Values estimated by a neural network

Formula & Theory & Remark & ε(0) \\
\hline
amorphous Nb67Sb33 oxide & ML-DFT-r2SCAN & a learned potential made the glass & 21.3 \\
K0.52Si0.48O0.33N0.59 glass & ML-DFT-r2SCAN & a learned potential made the glass & 8.9 \\
amorphous Ti60Ta21Zr19 oxide & ML-DFT-r2SCAN & a learned potential made the glass & 26.4 \\
ZnO-SiO2-SnO2 glass (16 mol% SiO2 and 10 mol% SnO2, balance ZnO) & ML-DFT-r2SCAN & a learned potential made the glass & 11.5 \\
amorphous Al59Si26Ni15 oxynitride with 9% N & ML-DFT-r2SCAN & a learned potential made the glass & 8.0 \\
Sc0.4Hf0.35La0.25O1.48N0.13 glass & ML-DFT-r2SCAN & a learned potential made the glass & 22.1 \\
HfO2-Al2O3-SiO2-ZrO2 glass (14.2 mol% SiO2, 9.8 mol% ZrO2 and 9.3 mol% Al2O3, balance HfO2) & ML-DFT-r2SCAN & a learned potential made the glass & 15.3 \\
Ta2O5-TiO2-GeO2 glass (27.9 mol% TiO2 and 25 mol% GeO2, balance Ta2O5) & ML-DFT-r2SCAN & a learned potential made the glass & 17.2 \\
Si0.85B0.15O0.15N1.19 glass & ML-DFT-r2SCAN & a learned potential made the glass & 7.8 \\
SiO2-Al2O3-La2O3-B2O3 glass (12.9 mol% Al2O3, 10.3 mol% La2O3 and 5.8 mol% B2O3, balance SiO2) & ML-DFT-r2SCAN & a learned potential made the glass & 7.29 \\
SnO2-GeO2-In2O3 glass (19.4 mol% GeO2 and 7.5 mol% In2O3, balance SnO2) & ML-DFT-r2SCAN & a learned potential made the glass & 13.9 \\
Nb2O5/SrO-doped Al2O3 glass (12.5 mol% Nb2O5 and 7.7 mol% SrO) & ML-DFT-r2SCAN & a learned potential made the glass & 10.5 \\
Si0.68Ba0.32O0.67N0.67 glass & ML-DFT-r2SCAN & a learned potential made the glass & 10.6 \\
Sb52S36Te12 glass & ML-DFT-r2SCAN & a learned potential made the glass & 31.7 \\
Al0.58Zr0.42O1.42N0.19 glass & ML-DFT-r2SCAN & a learned potential made the glass & 15.6 \\
amorphous Si$_{34.8}$Mg$_{3.1}$Zn$_{1.2}$O$_{34.7}$N$_{26.2}$ & ML-DFT-r2SCAN & a learned potential made the glass & 6.56 \\
Ta2O5-MgO-HfO2 glass (29 mol% MgO and 9.7 mol% HfO2, balance Ta2O5) & ML-DFT-r2SCAN & a learned potential made the glass & 17.6 \\
Al2O3-doped TiO2 glass (12.4 mol% Al2O3) & ML-DFT-r2SCAN & a learned potential made the glass & 24.8 \\
Sn45Se30Te25 glass & ML-DFT-r2SCAN & a learned potential made the glass & 36.6 \\
Al0.53Mg0.27Sr0.2O0.94N0.22 glass & ML-DFT-r2SCAN & a learned potential made the glass & 10.3 \\
amorphous Zn19P11Te51Se19 & ML-DFT-r2SCAN & a learned potential made the glass & 21.5 \\
SnO2-HfO2-Al2O3-Ga2O3 glass (20.7 mol% HfO2, 10.3 mol% Al2O3 and 4.6 mol% Ga2O3, balance SnO2) & ML-DFT-r2SCAN & a learned potential made the glass & 14.2 \\
SiO2-TiO2-B2O3-CaO glass (20.8 mol% TiO2, 13.1 mol% CaO and 9.3 mol% B2O3, balance SiO2) & ML-DFT-r2SCAN & a learned potential made the glass & 6.71 \\
amorphous Sb41Si14Ga14Se31 & ML-DFT-r2SCAN & a learned potential made the glass & 21.8 \\